Within ML-r²SCAN+rVV10 with HSE06 band edges, the point defect V_{Hg} in copper mercury aluminum telluride CuHgAlTe3 in Cm (Δμ at the growth limit of lowest defect ΔHf) (remark: further charges may be stable) is found to have a defect formation energy E^f for a mid-gap Fermi level of 0.2 eV.

Bi vacancy in BiCrO3 in R3c was studied in an ML model of the study of a defect (r²SCAN, against HSE06's band edges) (remark: further charges may be stable), where its mid-gap defect formation energy in the most favourable chemical-potential limit equals 0.6 eV.